AlLuRh in No. 189 was studied in ML-DFT (r2SCAN), where its reflectance at the dip equals 45.4 %.
AsBaCaMgP in No. 71 was studied in ML-r2SCAN and r2SCAN+rVV10, where its largest ωLO among the polar modes equals 356 cm-1.